These calculated values have been blurred a little, so none is exact

Calculations on the N_O-Si_Al complex in alpha-Al2O3 (space group R-3c) with approximate HSE06 yield a pair binding energy (N_O(+1) + Si_Al(+1) → N_O–Si_Al(+2)) of -0.25 eV.

Calculations on the Al_Si substitutional defect adjacent to Se on the Si sublattice in diamond cubic Si (space group Fd-3m) with approximate HSE06 yield an energy gain upon Al_Si(-1) + Se_Si(+1) → Al_Si–Se_Si(0) of 1.19 eV.

With approximate HSE06, we obtain for a complex of Mg at a Hf site and N replacing an O atom in ferroelectric orthorhombic HfO2 (remark: Mg_Hf–N_O(-1) has rearranged away from the named sites; the host may rearrange around Mg_Hf–N_O(-1)) a binding energy (positive if they attract) (Mg_Hf(-2) + N_O(+1) → Mg_Hf–N_O(-1)) of 0.64 eV.

With approximate HSE06, we obtain for Hf on Al's site next to Zn on Al's site in wurtzite AlN (space group P63mc) a fixed-charge binding energy (q = +1) of 0.42 eV.